# Predictions of a model fitted to DFT for materials that may not exist (not calculations)

1. SnHf₃N₂ (No. 12), neutral N monovacancy: ML-r²SCAN change of the net moment by a vacancy 0.00 μB
2. AuNiGe₂ (No. 164), neutral Ge monovacancy: ML-r²SCAN change of the net moment by a vacancy 0.00 μB
3. ZrCoAc₂O₆ (No. 14), neutral O monovacancy: ML-r²SCAN+U change of the net moment by a vacancy 0.00 μB
4. Ir₃Rh₅ (No. 193), neutral Ir monovacancy: ML-r²SCAN change of the net moment by a vacancy 0.00 μB
5. WSeO6 (I-42m), neutral O vacancy: ML-HSE06 change of the net moment by a vacancy 0.00 μB
6. PbPt₅Si (No. 123), neutral Pt monovacancy: ML-PBEsol change of the net moment by a vacancy 0.00 μB
7. TaAg₃O₄ (No. 215), neutral Ag monovacancy: ML-r²SCAN change of the net moment by a vacancy 0.40 μB
8. Ag₉Co₃Y₂ (No. 63), neutral Co monovacancy: ML-r²SCAN change of the net moment by a vacancy 1.18 μB
9. AlMg₂AgS₄ (No. 65), neutral Al monovacancy: ML-r²SCAN+rVV10 change of the net moment by a vacancy 0.84 μB
10. Sr2Tl2Al (Fdd2), neutral Tl vacancy: ML-r²SCAN change of the net moment by a vacancy 0.00 μB
11. Cd3Zn7Ti16 (P-1), neutral Cd vacancy: ML-r²SCAN+rVV10 change of the net moment by a vacancy 0.02 μB
12. Zr₂O₂Te (No. 139), neutral O monovacancy: ML-r²SCAN change of the net moment by a vacancy 0.00 μB
13. ZnPd₃Ca₄ (No. 25), neutral Zn monovacancy: ML-r²SCAN+rVV10 change of the net moment by a vacancy 0.00 μB
14. AcZr4GaW4S16 (R-3m), neutral S vacancy: ML-r²SCAN change of the net moment by a vacancy 0.00 μB
15. VCr2Ni4Pt2 (Immm), neutral Ni vacancy: ML-r²SCAN change of the net moment by a vacancy 0.44 μB
16. InV₂C (No. 166), neutral In monovacancy: ML-r²SCAN change of the net moment by a vacancy 0.01 μB
17. ordered Sr₀.₁₂₅Ca₀.₈₇₅NiSn (No. 166), neutral Sn monovacancy: ML-r²SCAN change of the net moment by a vacancy 0.00 μB
18. ZrCa₂O₄ (No. 62), neutral O monovacancy: ML-r²SCAN change of the net moment by a vacancy 0.00 μB
19. AgCs₅P₂ (No. 166), neutral Ag monovacancy: ML-r²SCAN change of the net moment by a vacancy 1.00 μB
20. Ti8TeC6O (Fmmm), neutral Ti vacancy: ML-r²SCAN change of the net moment by a vacancy 0.00 μB
21. Bi₅Mg₃Cs₂ (No. 72), neutral Bi monovacancy: ML-r²SCAN+rVV10 change of the net moment by a vacancy 0.00 μB
22. AuPd (No. 166), neutral Pd monovacancy: ML-r²SCAN change of the net moment by a vacancy 0.00 μB
23. Hf₂Ca₂O₇ (No. 227), neutral O monovacancy: ML-r²SCAN change of the net moment by a vacancy -0.18 μB
24. CoSr₂O₄ (No. 142), neutral O monovacancy: ML-r²SCAN change of the net moment by a vacancy 1.03 μB